Output of a DFT surrogate (not first-principles results).

ML-DFT-r2SCAN gives AlLiSeS in Cc an estimated VBM–CBM gap of 3.86 eV. ML-r2SCAN+U predicts that SrFe(SO4)2 in P1 has an estimated VBM–CBM gap of 3.32 eV.